{"formula": "NbO(TaO₄)", "sg": "P4/n", "case": "hydrogen interstitial (Hᵢ)", "xc": "ML-DD-RSH-CAM", "remark": "further charges may be stable", "acceptor ionization energy (0/-) [eV]": 5.11}
{"formula": "Ba₃Ca₃₃Te₂₉S₇", "sg": "C2/m", "case": "antimony on the sulfur site (Sb_S)", "xc": "ML-r²SCAN+rVV10 with HSE06 band edges", "remark": "further charges may be stable", "acceptor ionization energy (0/-) [eV]": 0.72}
{"formula": "CuCd2AlS4", "sg": "I-42m", "case": "Cu on Cd's site", "xc": "ML-HSE06", "remark": "further charges may be stable", "acceptor ionization energy (0/-) [eV]": 0.71}
{"formula": "MgCdAs4", "sg": "P2221", "case": "Cd vacancy", "xc": "ML-r²SCAN with HSE06 band edges", "remark": "further charges may be stable", "acceptor ionization energy (0/-) [eV]": 0.32}